1. interface of InₓAl₁₋ₓP (x = 0.8125) with Cd₀.₅Mg₀.₅S₀.₃₁₂₅Se₀.₃₁₂₅Te₀.₃₇₅ on a (001) InP substrate: ML-HSE06 + spin-orbit coupling (remark: this method failed a lab check) conduction-band edge of the second layer above that of the first layer 0.04 eV
2. SnP2O6F2 in P-3: ML-r²SCAN+rVV10 (remark: without LO-TO splitting) maximum zone-center phonon frequency (no LO-TO splitting) 1189 cm^-1
3. O₉P₂Zr₂(10-1) surface in C2/m: ML-r²SCAN+rVV10 ionization energy 7.23 eV
4. Al₆In₃P₁₅Tc₂ in C2: ML-r²SCAN+rVV10, quasi-harmonic to first order average linear CTE at 300 K (r2SCAN) 4.4 10⁻⁶/K
5. Fe₃Si contact on diamond(111): ML-r2SCAN meta-GGA γ_int 4.09 J m⁻²
6. interface of AlₓGa₁₋ₓN (x = 0.75) with MgₓZn₁₋ₓO (x = 0.1875) on a (10−10) ZnO substrate: ML-HSE06 + spin-orbit coupling (remark: this method failed a lab check) valence-band edge of the first layer above that of the second layer -0.22 eV
7. SrCoF4 in Ama2, (100) surface: ML-r²SCAN+U γ_surf 0.55 J m⁻²
8. monolayer PtS2 on ZrN(100): ML-r²SCAN+rVV10 with HSE06 band edges (remark: this method failed a lab check) electron injection barrier 0.90 eV